Machine-learned estimates follow: all values approximate what the named method would give, and none is a calculation or measurement. Some random noise has been added.

The ML-estimated r²SCAN+rVV10 functional places the work of separation (relaxed separated slabs minus the joined interface, per unit area, with the impurity on its preferred side) for an interface holding oxygen at a dose of 1.0e15 cm^-2 between Mg (0001) and rock salt-type NbC (001) (remark: this method has passed no lab check, and failed one on pairs that react) at 1.2 J/m^2.
The ML-estimated r2SCAN meta-GGA result for the interfacial work of separation of the Ni (001)/ZrO2 (-111) (baddeleyite type) junction incorporating 6.8e14 silicon atoms per square centimetre (remark: not checked against measurements) is 1.1 J/m^2.
Estimated work of adhesion (energy per area to part the interface into relaxed surfaces, leaving the impurity where the energy is lower) for a layer of Co (0001) on a substrate of fluorite-type ThO2 (111) with an amount of carbon equivalent to 0.11 ML sandwiched between them (remark: not checked against measurements) (ML-estimated r2SCAN meta-GGA): about 1.2 J/m^2.
The entry for an overlayer of W (110) on HfO2 (210) (polar orthorhombic hafnia type) with 9.6e14 atoms/cm² of hydrogen at the buried interface (remark: not checked against measurements) records the ML-estimated r2SCAN meta-GGA relaxed adhesion energy (work per area to split the interface, minimized over which surface keeps the impurity) as 0.85 J/m^2.
This section concerns the Al3Sc (111)/Al-terminated 211 MAX-type V2AlC (0001) boundary decorated with 4.3e14 chlorine atoms per square centimetre (remark: this method has passed no lab check, and failed one on pairs that react), whose relaxed work of separation in ML-estimated r²SCAN+rVV10 is 0.43 J/m^2.
For Pt (001) on rutile-type IrO2 (110) with boron at a dose of 1.3e15 cm^-2 trapped beneath the film (remark: this method has passed no lab check, and failed one on pairs that react), ML-estimated r²SCAN+rVV10 gives the relaxed interfacial work of separation as 3.5 J/m^2.
When Pt (111) on Al2O3 (0001) (corundum type) with carbon at 0.62 monolayer coverage trapped beneath the film (remark: this method failed a lab check: a work of adhesion's change between two substrates) is treated with ML-estimated r²SCAN+rVV10, the work of separation (relaxed, with the impurity staying on whichever surface gives the lower energy) is 0.7 J/m^2.
Evaluating the relaxed separation work for a film of Nb (110) on Si-terminated X1 oxyorthosilicate-type La2SiO5 (010) with 5.7 chlorine atoms per square nanometre at the interface (remark: this method failed a lab check: a work of adhesion's change between two substrates) with ML-estimated r²SCAN+rVV10 gives 0.5 J/m^2.
The ML-estimated r2SCAN meta-GGA value of the work of separation after relaxation for pseudobrookite-type Ta3N5 (110) covered first with 12.5 atoms/nm² of boron and then with Ag (111) (remark: not checked against measurements) is about 1.3 J/m^2.
Within ML-estimated r2SCAN meta-GGA, the separation energy per unit area (after relaxation, impurity kept on the side that minimizes the energy) for TiN (001) on rhenium diboride-type ReB2 (11-20) with magnesium at a dose of 1.2e15 cm^-2 trapped beneath the film (remark: not checked against measurements) comes to about 0.9 J/m^2.
